{"compound": "Ti5Sn3 on Si(001), with segregated Al", "method": "ML-r2SCAN meta-GGA", "energy per unit interface area [J/m2]": 0.22}
{"compound": "amorphous Fe91Zr9 oxynitride with 25% N", "method": "ML-r²SCAN+rVV10", "remark": "a learned potential made the glass", "density (d) [g/cm3]": 5.34}